ML estimates for materials that may not exist.

Task: estimate the ML-r2SCAN and r2SCAN+rVV10 result for LiCdSnBSe₄ (Immm, No. 71).
Answer: electronic dielectric constant 9.8

Task: estimate the ML-HSE06 hybrid DFT result for La4Y3Sc2Te12Au3 (P31m).
Answer: estimated Eg 0.96 eV

Task: estimate the ML-r2SCAN meta-GGA result for the Mo₃Ti/SiO₂ interface (remark: a learned potential made the glass).
Answer: unrelaxed interfacial separation energy per unit area 2.23 J/m2

Q: What does ML-r2SCAN meta-GGA give for amorphous Zn-doped SiO₂ (4 cation % Zn) (remark: a learned potential made the glass)?
A: The dielectric constant κ (static) is 3.93.

Q: What does ML-r2SCAN meta-GGA give for BaSrCoNiN₂ (R3̄, No. 148)?
A: The estimated Eg is 0.00 eV.

Q: What does ML-r2SCAN+rVV10 with HSE06 band edges give for a tetragonal HgI₂ (001)/tetragonal Ca₂ZnN₂ (001) heterostructure?
A: The hole barrier from HgI₂ into Ca₂ZnN₂ is -1.42 eV.

Q: What does ML-r2SCAN, quasi-harmonic to first order give for Cs3Ag2PdF9 (C2/c)?
A: The r²SCAN orientation-averaged coefficient of linear thermal expansion at 300 K is 23.4 ppm/K.

Q: What does ML-r2SCAN with HSE06 band edges give for YSi/Ge (110) (remark: this method failed a lab check)?
A: The electron Schottky barrier is 0.56 eV.

Q: What does ML-r2SCAN meta-GGA give for Tm₃Au₄Ge₄ (P4/mbm, No. 127)?
A: The compression modulus is 109 GPa.

Task: estimate the ML-r2SCAN meta-GGA result for a Vac_F× center in RbSc₂F₇ (Cmmm, No. 65) (F-rich).
Answer: E_form 6.36 eV

Task: estimate the ML-r2SCAN meta-GGA result for a-P-Si-B-O (cation ratio P:Si:B = 69:23:8) (remark: a learned potential made the glass).
Answer: dielectric constant κ (static) 4.66

Q: What does ML-r2SCAN+rVV10 give for amorphous arsenic-sulfur (46 at.% As and 54 at.% S) (remark: a learned potential made the glass)?
A: The Young's modulus E is 15.2 GPa.

Task: estimate the ML-r2SCAN meta-GGA result for Sc₆SnTeAs₂P₆ (C2/m, No. 12).
Answer: ΔHf -1.15 eV atom⁻¹

Task: estimate the ML model of the study of adsorption in HSE06+D4 (starting from r2SCAN's structures) result for the (110) surface of CaNiSi2O6 (C2/c).
Answer: nitrogen adsorption energy E_ads at the HSE06-D4 level 2.48 eV

Task: estimate the ML-HSE06 hybrid DFT result for a Hf_Th center in Ca₃CeTh₂P₆ (C2/m, No. 12) (remark: further charges may be stable).
Answer: acceptor ionization energy (0/-1) 1.37 eV

Q: What does ML-HSE06 hybrid DFT give for LaCu3O6 (R3m)?
A: The electronic dielectric constant is 8.2.

Task: estimate the ML-GGA-PBEsol result for Ti₂Ga₅Ge (P4/nmm, No. 129).
Answer: intrinsic resistivity at 300 K 17.2 micro-ohm cm

Q: What does ML-r2SCAN meta-GGA give for Na₅TaO₅ (C2/m, No. 12) (at 300 K)?
A: The monoisotopic lattice thermal conductivity is 4.2 W/mK.

Q: What does ML-r2SCAN+rVV10 give for Au(001) on Y2Si2O7(110) (thortveitite structure) (remark: this method failed a lab check)?
A: The W_sep is 0.77 J/m2.

Q: What does ML-r2SCAN+rVV10 give for Os(0001) on TaB(111) (CrB structure) (remark: this method failed a lab check)?
A: The W_sep is 5.47 J/m2.

Q: What does ML-r2SCAN+rVV10 give for SnPtSe (P213)?
A: The ΔHf is -0.62 eV atom⁻¹.

Task: estimate the ML-r2SCAN meta-GGA result for the (110) facet of SrNiPb (Pnma, No. 62).
Answer: surface formation energy 0.70 J/m2

Q: What does ML-BEEF-vdW, on RPBE's structures give for the (011̄2) facet of Li₂Mg₆CuTeRh (P3̄m1, No. 164)?
A: The E_ads(C) from BEEF-vdW is 3.02 eV.

Task: estimate the ML-r2SCAN+rVV10 result for the (10-2) surface of Nb2AuZn (P21/m).
Answer: electron work function 4.42 eV

Q: What does ML-HSE06 hybrid DFT give for Mg on In's site in AgIn2PSe2 (I-4m2) (remark: further charges may be stable)?
A: The acceptor ionization energy (0/-1) is 0.05 eV.

Task: estimate the ML-r2SCAN+rVV10 result for the (101) facet of Na₂AlP (P4/mmm, No. 123).
Answer: surface formation energy 0.40 J/m2

Task: estimate the ML-RPBE result for the (010) facet of Ba₂InSn₃ (Fmmm, No. 69).
Answer: RPBE ΔE_ads(*C) 3.95 eV

Task: estimate the ML-r2SCAN meta-GGA result for Sr₂Er₆Zn₃Ga₈Ag₂ (I4/mmm, No. 139).
Answer: intraband plasma frequency 2.51 eV

Q: What does ML-r2SCAN meta-GGA give for amorphous tin-silicon-selenium (5 at.% Sn, 36 at.% Si and 59 at.% Se) (remark: a learned potential made the glass)?
A: The dielectric constant κ (static) is 7.6.

Q: What does an ML model of a dielectric-dependent hybrid + spin-orbit coupling give for the β-Al₀.₇₅Ga₁.₂₅O₃–β-Al₁.₂₅In₀.₅Ga₀.₂₅O₃ heterointerface, strained to β-Al₀.₂₅In₀.₂₅Ga₁.₅O₃ (010) (remark: this method failed a lab check)?
A: The electron barrier from β-Al₀.₇₅Ga₁.₂₅O₃ into β-Al₁.₂₅In₀.₅Ga₀.₂₅O₃ is -0.31 eV.

Q: What does ML-r2SCAN meta-GGA give for the crystalline Ag₃Re/HfO₂ interface (remark: a learned potential made the glass)?
A: The unrelaxed interfacial separation energy per unit area is 0.85 J/m2.

Q: What does ML-r2SCAN+rVV10 give for C₁₂H₁₀Br₂HgP₂ (P1̄, No. 2)?
A: The hole effective mass is 4.6 m0.